Neural-network predictions for known or invented materials

Crystal	Functional	Remark	Schottky barrier to the conduction band [eV]
Im-3m Mo(100) on P4/ncc Sr3SiO5(100)	ML-r2SCAN+rVV10 with HSE06 band edges	this method failed a lab check	2.33
Mg(0001) [P63/mmc]/YSF(10-10) [P63/mmc]	ML-r2SCAN+rVV10 with HSE06 band edges	this method failed a lab check	0.25
Ti3AlN(110) [Pm-3m]/Pr2O2Se(0001) [P-3m1]	ML-r2SCAN+rVV10 with HSE06 band edges	this method failed a lab check; 4f levels left out	0.58
YSe(100) [Fm-3m]/ZnTe(100) [F-43m]	ML-r2SCAN+rVV10 with HSE06 band edges	this method failed a lab check	0.58
Au(111) [Fm-3m]/Ge4As2Te7(0001) [R-3m]	ML-r2SCAN+rVV10 with HSE06 band edges	this method failed a lab check	0.12
Ta2C(01-11) [P-3m1]/TiO2(112) [I41/amd]	ML-r2SCAN+rVV10 with HSE06 band edges	this method failed a lab check	0.23
CrO2(100) [P42/mnm]/Ba3P14(010) [P21/c]	ML-r2SCAN+rVV10 with HSE06 band edges	this method failed a lab check	1.75
Hf2S(10-10) [P63/mmc]/ZnS(110) [F-43m]	ML-r2SCAN+rVV10 with HSE06 band edges	this method failed a lab check	0.94